Output of a DFT surrogate

With ML-r2SCAN, we obtain for a film of largely disordered BeIr on a-HfO<sub>2</sub> (remark: a learned potential made the glass) a work of separation with slabs frozen at the interface geometry of 3.1 J/m2.
With ML-r2SCAN, we obtain for NiRu on amorphous ZrO2 with 4.5 O/nm² between them (remark: a learned potential made the glass) a work of separation with slabs frozen at the interface geometry of 2.5 J/m2.
With ML-r2SCAN, we obtain for a film of crystalline MoTaN<sub>2</sub> on a-Al<sub>2</sub>O<sub>3</sub>, with 4.5 O/nm² at the interface (remark: a learned potential made the glass) a work of separation with slabs frozen at the interface geometry of 3.7 J/m2.
With ML-r2SCAN, we obtain for a film of crystalline Zr<sub>3</sub>W on a-Al<sub>2</sub>O<sub>3</sub>, with 7 O/nm² at the interface (remark: a learned potential made the glass) a work of separation with slabs frozen at the interface geometry of 2.4 J/m2.
With ML-r2SCAN, we obtain for a film of crystalline Pd on a-HfO<sub>2</sub> (remark: a learned potential made the glass) a work of separation with slabs frozen at the interface geometry of 1.1 J/m2.
Calculations on a film of crystalline Hf<sub>3</sub>AlN<sub>4</sub> on a-Al<sub>2</sub>O<sub>3</sub> with ML-r2SCAN (remark: a learned potential made the glass) yield a work of separation with slabs frozen at the interface geometry of 1.6 J/m2.
Calculations on a film of Sr<sub>3</sub>Ag on a-ZrO<sub>2</sub>, with 7 O/nm² at the interface with ML-r2SCAN (remark: a learned potential made the glass) yield a work of separation with slabs frozen at the interface geometry of 3.1 J/m2.
With ML-r2SCAN, we obtain for largely disordered CaOs on amorphous ZrO2 with 4.5 O/nm² between them (remark: a learned potential made the glass) a work of separation with slabs frozen at the interface geometry of 3.7 J/m2.
With ML-r2SCAN, we obtain for a film of NiSc on a-Al<sub>2</sub>O<sub>3</sub>, with 4.5 O/nm² at the interface (remark: a learned potential made the glass) a work of separation with slabs frozen at the interface geometry of 3.1 J/m2.
Calculations on a film of crystalline HfMoN<sub>2</sub> on a-Al<sub>2</sub>O<sub>3</sub>, with 4.5 O/nm² at the interface with ML-r2SCAN (remark: a learned potential made the glass) yield a work of separation with slabs frozen at the interface geometry of 4.2 J/m2.
Calculations on a film of Sn<sub>3</sub>Au on a-HfO<sub>2</sub> with ML-r2SCAN (remark: a learned potential made the glass) yield a work of separation with slabs frozen at the interface geometry of 0.5 J/m2.
With ML-r2SCAN, we obtain for RuSr on amorphous HfO2 (remark: a learned potential made the glass) a work of separation with slabs frozen at the interface geometry of 2.3 J/m2.
Calculations on a film of crystalline AuNb on a-Al<sub>2</sub>O<sub>3</sub>, with 2 O/nm² at the interface with ML-r2SCAN (remark: a learned potential made the glass) yield a work of separation with slabs frozen at the interface geometry of 2.4 J/m2.
With ML-r2SCAN, we obtain for TcTi on amorphous SiO2 (remark: a learned potential made the glass) a work of separation with slabs frozen at the interface geometry of 2.5 J/m2.
With ML-r2SCAN, we obtain for a film of W<sub>3</sub>Tc on a-HfO<sub>2</sub> (remark: a learned potential made the glass) a work of separation with slabs frozen at the interface geometry of 2.9 J/m2.
With ML-r2SCAN, we obtain for a film of crystalline Cr<sub>3</sub>Hf on a-Al<sub>2</sub>O<sub>3</sub>, with 4.5 O/nm² at the interface (remark: a learned potential made the glass) a work of separation with slabs frozen at the interface geometry of 2.9 J/m2.
With ML-r2SCAN, we obtain for largely disordered LuTi on amorphous HfO2 with 7 O/nm² between them (remark: a learned potential made the glass) a work of separation with slabs frozen at the interface geometry of 3.9 J/m2.
With ML-r2SCAN, we obtain for Cr3Hf on amorphous HfSiO4 with 7 O/nm² between them (remark: a learned potential made the glass) a work of separation with slabs frozen at the interface geometry of 1.9 J/m2.
Calculations on a film of CrTa on a-ZrO<sub>2</sub>, with 4.5 O/nm² at the interface with ML-r2SCAN (remark: a learned potential made the glass) yield a work of separation with slabs frozen at the interface geometry of 3.4 J/m2.
With ML-r2SCAN, we obtain for a film of crystalline LaNbC<sub>2</sub> on a-HfO<sub>2</sub>, with 4.5 O/nm² at the interface (remark: a learned potential made the glass) a work of separation with slabs frozen at the interface geometry of 3.1 J/m2.
With ML-r2SCAN, we obtain for a film of CaPd on a-HfO<sub>2</sub> (remark: a learned potential made the glass) a work of separation with slabs frozen at the interface geometry of 2.4 J/m2.
Calculations on a film of largely disordered PbRu on a-HfSiO<sub>4</sub>, with 7 O/nm² at the interface with ML-r2SCAN (remark: a learned potential made the glass) yield a work of separation with slabs frozen at the interface geometry of 1.5 J/m2.
With ML-r2SCAN, we obtain for IrSi3 on amorphous HfSiO4 (remark: a learned potential made the glass) a work of separation with slabs frozen at the interface geometry of 1.1 J/m2.
With ML-r2SCAN, we obtain for BaNb on amorphous HfO2 (remark: a learned potential made the glass) a work of separation with slabs frozen at the interface geometry of 2.4 J/m2.